- Hf₇Mg₇Ga₁₇CuO₄₈ [Cm]: ML-r²SCAN static relative permittivity 14.7
- CaZnF6 [R-3]: ML-PBEsol+U static relative permittivity 7.6
- MgCoF₄ [I4₁md]: ML-r2SCAN+U and HSE06 static relative permittivity 5.56
- MgMnGaO₄ [P4₁22]: ML-r2SCAN+U and HSE06 static relative permittivity 10.0
- Mg₂NiF₆ [P4₂/mnm]: ML-r²SCAN static relative permittivity 5.08
- BaYGa₃O₇ [Cmm2]: ML-r²SCAN static relative permittivity 12.0
- KFe2Te3 [Cmcm]: ML-r2SCAN and HSE06 static relative permittivity 13.2
- K₃Be₆Mo₃Cl₈F₁₆ [P6₃]: ML-r2SCAN+U and HSE06 static relative permittivity 4.84
- CaBi₂SnO₆ [R3]: ML-r²SCAN static relative permittivity 30.8
- Mg₅MnSe₆ [P312]: ML-r2SCAN and HSE06 static relative permittivity 17.3
- Gd8ZrO14 [Pmc21]: ML-r²SCAN static relative permittivity 19.1
- LaY₇O₁₂ [C2/c]: ML-r²SCAN static relative permittivity 13.9
- Ge₂SiS₆ [Ibam]: ML-r2SCAN and r2SCAN+rVV10 static relative permittivity 7.3
- ZnGaAlSiAs4 [Pc]: ML-r2SCANh static relative permittivity 11.4
- C₄H₄N₆S₄Zn [P2₁2₁2₁]: ML-r²SCAN static relative permittivity 5.04
- Na₂Co₂WO₆ [R3m]: ML-r2SCAN+U and HSE06 static relative permittivity 10.6
- Ag2CdO4 [I41/a]: ML-r2SCAN0 static relative permittivity 12.0
- Y₅In₂N₇ [Ccce]: ML-r²SCAN static relative permittivity 40.8
- Ca₄Sc₂Te₁₈O₄₃ [Imm2]: ML-r²SCAN static relative permittivity 27.2
- HfTi2O6 [C2/m]: ML-r2SCAN+U and HSE06 static relative permittivity 31.1
- Th₁₃O₁₄Te₁₂ [P-3m1]: ML-r2SCAN and r2SCAN+rVV10 static relative permittivity 18.4
- Mg₁₀VO₁₂ [C2]: ML-r2SCAN+U and HSE06 static relative permittivity 11.3
- PbVSbO₆ [C2/c]: ML-r2SCAN+U and HSE06 static relative permittivity 29.3
- Rb₁₅As₇AtAu₇ [R32]: ML-r²SCAN static relative permittivity 10.2